{"compound": "Zr₈TcGe", "space_group": "P4mm, No. 99", "method": "ML-r²SCAN", "predicted band-gap energy [eV]": 0.00}
{"compound": "AlGaAs (68.75% Al)–InAlP (75% In) heterointerface on GaAs(110)", "method": "ML-HSE06 with spin–orbit coupling", "remark": "this method failed a lab check", "conduction band lineup (second layer measured from the first layer) [eV]": -0.12}
{"compound": "Th3Au3Sb4", "space_group": "I-43d", "method": "ML-r²SCAN", "ε_∞": 24.4}
{"compound": "amorphous Si79Sb21 oxide", "method": "ML-r²SCAN+rVV10", "remark": "a learned potential made the glass", "formation energy E_f [eV/atom]": -2.64}
{"compound": "Na₃YAlInSe₆", "space_group": "P2/c, No. 13", "method": "ML-r²SCAN", "static dielectric constant κ": 17.8}
{"compound": "CaPd₅Si₂", "space_group": "Immm, No. 71", "method": "ML-r²SCAN", "plasma energy [eV]": 4.16}
{"compound": "YMnAlS₄", "space_group": "Imma, No. 74", "system": "point defect V(Y) (q = 0), Y-rich", "method": "ML-r²SCAN", "formation energy [eV]": 7.42}
{"compound": "In0.875Al0.125P0.9375Sb0.0625/In0.5Al0.3125Ga0.1875P on Si0.6875Ge0.3125(001)", "method": "ML-HSE06 with spin–orbit coupling", "remark": "this method failed a lab check", "valence band lineup (first layer measured from the second layer) [eV]": 0.51}
{"compound": "Nb₀.₅Al₀.₂₈H₀.₁₄O₀.₀₈ glass (density 2.348 g/cm³)", "method": "ML-r²SCAN+rVV10", "remark": "a learned potential made the glass", "formation energy E_f [eV/atom]": -0.31}
{"compound": "bismuth", "space_group": "R3̄m, No. 166", "system": "dilute Sb impurity", "method": "ML-r²SCAN+rVV10", "enthalpy of solution from the pure element [eV]": 0.09}
{"compound": "Ga₂SiN₃", "space_group": "P2₁/c, No. 14", "system": "(100) slab", "method": "ML-r²SCAN", "ionisation energy [eV]": 5.46}
{"compound": "CuAlSnS₄", "space_group": "I4̄, No. 82", "system": "(123) slab", "method": "an ML model of the study of adsorption in HSE06 (starting from r²SCAN+rVV10's structures)", "E_ads(S) from HSE06 [eV]": 0.15}